Task: estimate the ML model of the study of adsorption in HSE06+D4 (starting from r²SCAN's structures) result for the (10-1) surface of Sr2ZnO3 in C2/c.
Answer: F adsorption energy (HSE06+D4) 0.40 eV

Q: What does ML-RPBE give for a (10-12) slab of V4SiC2 in P6_3/mmc?
A: The Ead of N using RPBE is -1.85 eV.